Estimates, from a fitted model

For each compound: ML-estimated rigidity modulus [gigapascals]; ML-estimated enthalpy of formation [eV/atom]; ML-estimated melting temperature T_m [kelvin]
magnesium nickel oxide (MgNiO2) = 109 -2.17 2500
Cr-Fe compound Cr0.72Fe0.28 = 107 0.05 1700
Ga(FeB)2 = 100 -0.28 1500
VSi = 113 -0.52 2000
copper silver fluoride (Cu2Ag3F7) = 15.9 -1.49 830
LaGeNO2 = 57 -2.26 1800
strontium erbium aluminum sulfide (SrEr2Al2S7) = 29.6 -1.98 1500
LiTiSe4 = 20.1 -0.98 950
Co6AlSiC4 = 104 -0.14 1600
lanthanum titanium germanide (La2Ti2Ge) = 30.3 -0.50 1600
Sr4Ta3SbO12 = 61 -3.10 1900
Ti2SnN = 74 -1.15 2000
CePr3(PtP)8 = 58 -1.10 1800
magnesium barium antimonide (MgBa2Sb2) = 17.9 -1.07 1400
Ba3V5NO14 = 31.5 -2.70 1500
CaSi4S9 = 17.9 -1.04 1200
P2_1/m Cs2NaPO4 = 16.3 -2.49 1200
CaNd2Al2O7 = 107 -3.63 2000
Rh-Ru compound Rh0.19Ru0.81 = 173 0.00 2300
indium osmium selenide (In2OsSe5) = 17.8 -0.46 1200
europium lanthanum cadmium oxide (EuLa3Cd4O10) = 47.5 -2.66 1800
Sc2Zn3F12 = 35.5 -3.37 1200
Sr-Eu compound Sr0.7Eu0.3 (Im-3m) = 6.2 -0.05 990
H3InWN = 22.2 -0.10 710